CsLaFeAg6Cl18 [P-31c] | ML-r²SCAN+rVV10 | bulk modulus: 24.0 GPa
amorphous Ta34As34Al32 oxide | an ML model of a learned potential | density: 4.64 g/cm³
melt-quenched amorphous Sn37P5Te28Se30 | ML-r²SCAN with HSE06's shift (remark: a learned potential made the glass; this method failed a lab check) | predicted Tauc gap: 0.61 eV
AgCd2InS4 [I-42m], Sm on Ag's site | ML-r²SCAN+rVV10 with HSE06 band edges (remark: further charges may be stable; 4f levels left out) | transition level above valence band (+1/0): 1.72 eV
Ca4Sc3In3Cu4Ni3Ru3 [P3m1] | ML-r2SCAN meta-GGA | bulk modulus: 81 GPa
cesium barium strontium oxide Cs2Ba2SrO4 [R-3m], (0001)-oriented surface | ML-r²SCAN+rVV10 | ionization potential: 1.55 eV
La4Co2Ge3Sb2(010) surface [Cmcm] | ML-RPBE | adsorption energy of N by RPBE: -0.18 eV
barium sodium zinc sulfide Ba4Na2ZnS8 [P1] | ML-DD-r²SCANH with spin-orbit coupling | predicted band gap: 3.22 eV